Estimated by a model fitted to DFT

1. silica(101) [P41212] covered by SrPd2(111) [Fd-3m]: ML-estimated r2SCAN+rVV10 (remark: this method failed a lab check: work of separation) work of separation 2.55 J/m²
2. Pna21 MgSiN2(010) on P-421m AgYTe2(001): ML-estimated r2SCAN+rVV10 work of separation 0.88 J/m²
3. scandium monotelluride (10-10) [P63/mmc] covered by Ta2AlC(0001) [P63/mmc]: ML-estimated r2SCAN+rVV10 work of separation 1.67 J/m²
4. thallium(I) oxide (0001) [R-3m] covered by ruthenium aluminide (110) [Pm-3m]: ML-estimated r2SCAN+rVV10 (remark: this method failed a lab check: work of separation) work of separation 1.49 J/m²
5. Rb2Se3(110) [Cmc21] covered by potassium oxide (111) [Fm-3m]: ML-estimated r2SCAN+rVV10 work of separation 0.44 J/m²
6. Ta3B2(100) [P4/mbm] covered by HgIn(10-14) [R-3m]: ML-estimated r2SCAN+rVV10 work of separation 2.37 J/m²
7. Pm-3m ThTe(110) on R-3 CaSnO3(0001): ML-estimated r2SCAN+rVV10 (remark: this method failed a lab check: work of separation) work of separation 0.81 J/m²
8. zinc tungstate (010) [P2/c] covered by titanium monosilicide (210) [Pnma]: ML-estimated r2SCAN+rVV10 (remark: this method failed a lab check: work of separation) work of separation 1.1 J/m²
9. calcium molybdate (001) [I41/a] covered by Cr3C(011) [Pnma]: ML-estimated r2SCAN+rVV10 (remark: this method failed a lab check: work of separation) work of separation 2.17 J/m²
10. scandium diboride (11-20) [P6/mmm] covered by tungsten(100) [Pm-3n]: ML-estimated r2SCAN+rVV10 work of separation 4.78 J/m²
11. lanthanum(001) deposited on Zr-terminated aluminium diboride-type zirconium diboride (0001): ML-estimated r2SCAN+rVV10 (remark: this method has passed no lab check, and failed one on pairs that react) work of separation 2.49 J/m²
12. yttrium niobate (22-1) [C2/c] covered by MgAl2Se4(0001) [R-3m]: ML-estimated r2SCAN+rVV10 work of separation 0.36 J/m²
13. Nb(110) on PbF2(110) (fluorite structure): ML-estimated r2SCAN+rVV10 (remark: this method failed a lab check: a work of adhesion's change between two substrates) work of separation 1.34 J/m²
14. vanadium pentoxide (001) [P21/m] covered by zinc metavanadate (10-1) [C2/m]: ML-estimated r2SCAN+rVV10 work of separation 0.26 J/m²
15. Ta2GaC(0001) [P63/mmc] covered by YCu5(11-21) [P6/mmm]: ML-estimated r2SCAN+rVV10 work of separation 4.04 J/m²
16. cesium hydride (100) [Fm-3m] covered by CsAgO(110) [I4/m]: ML-estimated r2SCAN+rVV10 work of separation 0.34 J/m²